Values estimated by a neural network for real and hypothetical materials (not first-principles results)

## amorphous Si94Y6 oxynitride with 14% N
ML-r2SCAN+rVV10 results
remark: a learned potential made the glass
Young modulus: 88 GPa